Task: estimate the ML-r²SCAN+rVV10 result for Fe2Se3S in Pm.
Answer: direction-averaged coefficient of linear thermal expansion (CLTE) at 300 K 8.3 ×10⁻⁶ K⁻¹

Task: estimate the ML-r²SCAN result for Mg3Hg3Se6S2 in No. 130.
Answer: direction-averaged coefficient of linear thermal expansion (CLTE) at 300 K 10.6 ×10⁻⁶ K⁻¹

Task: estimate the ML-r²SCAN, quasi-harmonic to first order result for Ru2CrGa in No. 216.
Answer: average linear CTE at 300 K (r2SCAN) 8.1 ×10⁻⁶ K⁻¹

Task: estimate the ML-r²SCAN, quasi-harmonic to first order result for Sr2RuN2 in I4/mmm.
Answer: average linear CTE at 300 K (r2SCAN) 11.2 ×10⁻⁶ K⁻¹

Task: estimate the ML-r²SCAN result for Tm7W6S11 in No. 225.
Answer: direction-averaged coefficient of linear thermal expansion (CLTE) at 300 K 8.5 ×10⁻⁶ K⁻¹

Task: estimate the ML-r²SCAN, quasi-harmonic to first order result for AgHg2AlSe4 in No. 121.
Answer: average linear CTE at 300 K (r2SCAN) 5.3 ×10⁻⁶ K⁻¹

Q: What does ML-r²SCAN give for Sr3TiO5 in P4/ncc?
A: The direction-averaged coefficient of linear thermal expansion (CLTE) at 300 K is 11.7 ×10⁻⁶ K⁻¹.

Q: What does ML-r²SCAN, quasi-harmonic to first order give for Ti4NbTa in No. 11?
A: The average linear CTE at 300 K (r2SCAN) is 7.5 ×10⁻⁶ K⁻¹.

Q: What does ML-r²SCAN give for AgBS2 in No. 122?
A: The direction-averaged coefficient of linear thermal expansion (CLTE) at 300 K is 8.9 ×10⁻⁶ K⁻¹.

Task: estimate the ML-r²SCAN, quasi-harmonic to first order result for ZrPtAl5 in No. 123.
Answer: average linear CTE at 300 K (r2SCAN) 10.4 ×10⁻⁶ K⁻¹

Task: estimate the ML-r²SCAN, quasi-harmonic to first order result for Sr3Fe14Si9 in No. 62.
Answer: average linear CTE at 300 K (r2SCAN) 11.2 ×10⁻⁶ K⁻¹

Q: What does ML-r²SCAN+U give for Pd3V2O8 in Cmc21?
A: The direction-averaged coefficient of linear thermal expansion (CLTE) at 300 K is 4.1 ×10⁻⁶ K⁻¹.

Q: What does ML-r²SCAN, quasi-harmonic to first order give for BaSrCe2O6 in No. 11?
A: The average linear CTE at 300 K (r2SCAN) is 10.0 ×10⁻⁶ K⁻¹.

Q: What does ML-r²SCAN give for CoPd in No. 166?
A: The direction-averaged coefficient of linear thermal expansion (CLTE) at 300 K is 14.0 ×10⁻⁶ K⁻¹.

Q: What does ML-r²SCAN, quasi-harmonic to first order give for BaYGa3O7 in No. 35?
A: The average linear CTE at 300 K (r2SCAN) is 7.2 ×10⁻⁶ K⁻¹.

Q: What does ML-r²SCAN+rVV10 give for CaSc2HfTe6 in No. 12?
A: The direction-averaged coefficient of linear thermal expansion (CLTE) at 300 K is 13.3 ×10⁻⁶ K⁻¹.

Q: What does ML-r²SCAN give for V2Si3Ni3O14 in No. 146?
A: The direction-averaged coefficient of linear thermal expansion (CLTE) at 300 K is 5.6 ×10⁻⁶ K⁻¹.

Task: estimate the ML-r²SCAN+rVV10 result for W2SeO3 in No. 187.
Answer: direction-averaged coefficient of linear thermal expansion (CLTE) at 300 K 5.8 ×10⁻⁶ K⁻¹

Task: estimate the ML-r²SCAN, quasi-harmonic to first order result for Ga2Ge2AsPRu3 in Cm.
Answer: average linear CTE at 300 K (r2SCAN) 8.0 ×10⁻⁶ K⁻¹

Task: estimate the ML-r²SCAN result for GeTeSe in No. 11.
Answer: direction-averaged coefficient of linear thermal expansion (CLTE) at 300 K 19.6 ×10⁻⁶ K⁻¹

Task: estimate the ML-r²SCAN result for LiAlSiO4 in Pc.
Answer: direction-averaged coefficient of linear thermal expansion (CLTE) at 300 K 5.9 ×10⁻⁶ K⁻¹

Q: What does ML-r²SCAN, quasi-harmonic to first order give for YNi6Zn6 in No. 71?
A: The average linear CTE at 300 K (r2SCAN) is 13.9 ×10⁻⁶ K⁻¹.

Q: What does ML-r²SCAN, quasi-harmonic to first order give for Ca7Zn7SbPd6 in Amm2?
A: The average linear CTE at 300 K (r2SCAN) is 16.9 ×10⁻⁶ K⁻¹.

Q: What does ML-r²SCAN give for Al6MoO12 in R-3?
A: The direction-averaged coefficient of linear thermal expansion (CLTE) at 300 K is 7.3 ×10⁻⁶ K⁻¹.